ML-r²SCAN with HSE06's shift gives amorphous Si–Al–B–O–N (25.3 at.% Si, 7.7 at.% Al, 7.7 at.% B, 30.2 at.% O and 29 at.% N) (remark: a learned potential made the glass; this method failed a lab check) a predicted Tauc gap of 5.14 eV. ML-r²SCAN with HSE06's shift gives amorphous Sn$_{27}$Mg$_{7.3}$Zn$_{2.2}$O$_{63.5}$ (remark: a learned potential made the glass; this method failed a lab check) a predicted Tauc gap of 2.46 eV. ML-r²SCAN with HSE06's shift gives amorphous Pb$_{22.7}$Al$_{21.8}$O$_{55.5}$ (remark: a learned potential made the glass; this method failed a lab check) a predicted Tauc gap of 3.22 eV. ML-r²SCAN with HSE06's shift gives amorphous titanium-tellurium-selenium (12 at.% Ti, 84 at.% Te and 4 at.% Se) (remark: a learned potential made the glass; this method failed a lab check) a predicted Tauc gap of 0.63 eV. ML-r²SCAN with HSE06's shift gives amorphous Al$_{24.9}$Y$_{8.2}$Ti$_{3.9}$Hf$_{1.9}$O$_{61.2}$ (remark: a learned potential made the glass; this method failed a lab check) a predicted Tauc gap of 4.50 eV. ML-r²SCAN with HSE06's shift predicts that amorphous Zn69Ti17Zr14 oxide (remark: a learned potential made the glass; this method failed a lab check) has a predicted Tauc gap of 3.73 eV. ML-r²SCAN with HSE06's shift gives amorphous Al58Ti23La19 oxide (remark: a learned potential made the glass; this method failed a lab check) a predicted Tauc gap of 4.56 eV. ML-r²SCAN with HSE06's shift predicts that amorphous tantalum-sulfur (16 at.% Ta and 84 at.% S) (remark: a learned potential made the glass; this method failed a lab check) has a predicted Tauc gap of 1.89 eV.